Surrogate-model predictions

formula & functional & remark & work of interfacial separation [J m⁻²] \\
\hline
Fm-3m Pt(111) on I-42d CuInSe2(110) & estimated r2SCAN+rVV10 & this method failed a lab check: work of separation & 1.68 \\
TiSi2(111) [Fddd]/CaTi2O4(001) interface & estimated r2SCAN+rVV10 & - & 1.46 \\
Im-3m Li(110) on Im-3m Ra(100) & estimated r2SCAN+rVV10 & - & 0.52 \\
LaCuO3(10-14)/PtIn2(110) interface & estimated r2SCAN+rVV10 & - & 1.98 \\